Estimated by a model fitted to DFT

We ran ML-estimated r²SCAN+rVV10 on a film of Ni2In3(10-10) (P-3m1) on HZO(10-2) (P2_1) [ferroelectric hafnia (210)] (remark: this method failed a lab check: work of separation) and found that its work of separation is 1.17 J/m².
When a film of BaAg2(011) (Imma) on sodium bromide (100) (Fm-3m) is calculated with ML-estimated r²SCAN+rVV10 (remark: this method failed a lab check: work of separation), the work of separation is 0.4 J/m².
When a film of yttrium disilicide (11-20) (P6/mmm) on magnesium antimonide (10-11) (P-3m1) is calculated with ML-estimated r²SCAN+rVV10 (remark: this method failed a lab check: work of separation), the work of separation is 0.78 J/m².
We ran ML-estimated r²SCAN+rVV10 on a film of Ta2AlC(0001) (P6_3/mmc) on Ir2Si(010) (Pnma) and found that its work of separation is 6.06 J/m².
We ran ML-estimated r²SCAN+rVV10 on P63/mmc Zn(0001) on Pm-3m MgPd(111) and found that its work of separation is 2.6 J/m².
When a film of zirconium monosilicide (001) (Cmcm) on titanium trialuminide (112) (I4/mmm) is calculated with ML-estimated r²SCAN+rVV10, the work of separation is 2.99 J/m².
We ran ML-estimated r²SCAN+rVV10 on P63/m LaBr3(10-10) on P4/nmm LaCuOSe(100) and found that its work of separation is 0.41 J/m².
When a film of LaPd3(100) (Pm-3m) on barium zirconate (100) (Pm-3m) is calculated with ML-estimated r²SCAN+rVV10 (remark: this method failed a lab check: work of separation), the work of separation is 2.35 J/m².
We ran ML-estimated r²SCAN+rVV10 on a film of tungsten monoboride (001) (I4_1/amd) on lanthanum dihydride (110) (Fm-3m) and found that its work of separation is 1.91 J/m².
We ran ML-estimated r²SCAN+rVV10 on a film of nickel antimonide (10-10) (P6_3/mmc) on neodymium hexaboride (111) (Pm-3m) and found that its work of separation is 1.01 J/m².
We ran ML-estimated r²SCAN+rVV10 on Cmcm NiB(010) on Fm-3m AcH2(111) and found that its work of separation is 2 J/m².
When Fd-3m Ti2C(100) on Pm-3m FeCo(110) is calculated with ML-estimated r²SCAN+rVV10, the work of separation is 3.82 J/m².
When a film of beryllium(0001) on N-terminated tungsten carbide-structured tantalum nitride (0001) is calculated with ML-estimated r²SCAN+rVV10 (remark: this method has passed no lab check, and failed one on pairs that react), the work of separation is 4.31 J/m².
We ran ML-estimated r²SCAN+rVV10 on a film of rhodium monotelluride (10-10) (P6_3/mmc) on AlInAs2(001) (P-4m2) [zincblende (100)] (remark: this method failed a lab check: work of separation) and found that its work of separation is 0.76 J/m².
When a film of MgSe2(110) (Pa-3) on silver aluminum selenide (101) (I-42d) is calculated with ML-estimated r²SCAN+rVV10, the work of separation is 0.77 J/m².
When I4/mmm In(001) on Pna21 CdP2(100) is calculated with ML-estimated r²SCAN+rVV10 (remark: this method failed a lab check: work of separation), the work of separation is 0.81 J/m².
When a film of Ag2BaS2(0001) (P-3m1) on calcium orthostannate (010) (Pbam) is calculated with ML-estimated r²SCAN+rVV10, the work of separation is 0.96 J/m².
When Pm-3m Sc3InN(110) on P4/nmm AcOBr(001) is calculated with ML-estimated r²SCAN+rVV10 (remark: this method failed a lab check: work of separation), the work of separation is 0.48 J/m².
We ran ML-estimated r²SCAN+rVV10 on a film of mercuric fluoride (110) (Fm-3m) on barium bismuthate (010) (C2/m) and found that its work of separation is 1.29 J/m².
When a film of Ta2GaC(0001) (P6_3/mmc) on thulium(0001) (P6_3/mmc) is calculated with ML-estimated r²SCAN+rVV10, the work of separation is 3.82 J/m².
When a film of samarium(0001) (P6_3/mmc) on BaMoO3(111) (Pm-3m) is calculated with ML-estimated r²SCAN+rVV10, the work of separation is 3.11 J/m².
We ran ML-estimated r²SCAN+rVV10 on a film of Cr3C(011) (Pnma) on copper(100) (Fm-3m) and found that its work of separation is 3.82 J/m².
We ran ML-estimated r²SCAN+rVV10 on a film of NbIr(101) (P4/mmm) on platinum manganese (110) (P4/mmm) and found that its work of separation is 4.08 J/m².
We ran ML-estimated r²SCAN+rVV10 on a film of nickel(001) on SnO2-terminated barium stannate (001) (remark: this method failed a lab check: a work of adhesion's change between two substrates) and found that its work of separation is 2.27 J/m².